Q: What does ML-r2SCAN give for NiAs on GaP(110)?
A: The interfacial energy γ is 0.90 J/m2.

Q: What does ML-r2SCAN give for YRh2 on Si(111), with segregated La?
A: The interfacial energy γ is -1.02 J/m2.

Q: What does ML-r2SCAN give for vanadium nitride deposited on InGaP2(001)?
A: The interfacial energy γ is 0.78 J/m2.

Task: estimate the ML-r2SCAN result for Au3Cu deposited on cadmium sulfide (000-1).
Answer: interfacial energy γ 0.64 J/m2

Task: estimate the ML-r2SCAN result for niobium-germanium deposited on cadmium telluride (001).
Answer: interfacial energy γ 0.71 J/m2

Q: What does ML-r2SCAN give for titanium hydride deposited on aluminum arsenide (001)?
A: The interfacial energy γ is 1.06 J/m2.

Task: estimate the ML-r2SCAN result for silver deposited on aluminum antimonide (001).
Answer: interfacial energy γ 0.67 J/m2

Task: estimate the ML-r2SCAN result for Hf2Ga3 deposited on zinc oxide (0001).
Answer: interfacial energy γ -2.84 J/m2

Task: estimate the ML-r2SCAN result for Nb2AlC deposited on silicon(111), with In segregated at the interface.
Answer: interfacial energy γ 0.59 J/m2

Task: estimate the ML-r2SCAN result for ditantalum silicide deposited on CdZnTe2(110).
Answer: interfacial energy γ 1.51 J/m2

Task: estimate the ML-r2SCAN result for bismuth deposited on aluminum antimonide (110).
Answer: interfacial energy γ 0.53 J/m2

Task: estimate the ML-r2SCAN result for ditungsten boride deposited on aluminum phosphide (001).
Answer: interfacial energy γ 1.99 J/m2

Task: estimate the ML-r2SCAN result for Ti2Ga3 deposited on germanium(110).
Answer: interfacial energy γ 0.79 J/m2

Task: estimate the ML-r2SCAN result for iridium monosilicide deposited on diamond(001).
Answer: interfacial energy γ 3.97 J/m2

Q: What does ML-r2SCAN give for HfPt3 deposited on cadmium telluride (110)?
A: The interfacial energy γ is 1.23 J/m2.

Task: estimate the ML-r2SCAN result for MgAu on β-Ga2O3(010).
Answer: interfacial energy γ -0.44 J/m2